Surrogate-model predictions

We ran ML-estimated r2SCAN on interstitial Bi atoms [+3] in C (diamond-cubic) and found that its migration energy is 5.54 eV.